1. InAs/In0.4375Ga0.5625As heterojunction on InP(001): ML-HSE06 + SOC (remark: this method failed a lab check) hole barrier from the first layer into the second 0.12 eV
2. a-Hf0.6Nb0.4O1.467N0.489: ML-r2SCAN+rVV10 (remark: a learned potential made the glass) Young's modulus 143 GPa
3. Ba0.5Ca0.5Hf0.25Ti0.75O3/KTaO3 heterojunction on La0.5Bi0.5AlO3(001): an ML model of a dielectric-dependent hybrid + SOC (remark: this method failed a lab check) hole barrier from the first layer into the second 0.31 eV
4. film of Rh(111) on Al2SiO5(001) (andalusite type): ML-r2SCAN+rVV10 with HSE06 band edges electron barrier 3.97 eV
5. Al2Ca3Ge3O12 garnet, (110)-oriented surface: ML-r2SCAN ionization potential 6.02 eV
6. Ag3CrZr4 [P4/mmm, no. 123], (110)-oriented surface: ML-r2SCAN work function 3.97 eV
7. Ni2SiS3 [Cmc21, no. 36], interstitial Ni (Ni(i)) diffusion, ion charge: 1, path: the easiest: ML-r2SCAN on a learned potential's paths migration barrier 0.51 eV
8. AlCdAgTeS2 [P21/c], (010) surface, from the bulk band edges: ML-HSE06 ionization potential 5.95 eV